# Surrogate-model predictions for known or invented materials (not simulated directly)

Task: estimate the ML-r2SCAN+rVV10 result for C8H34Al2N6O16P4 (P-1).
Answer: ΔE_f -1.00 eV per atom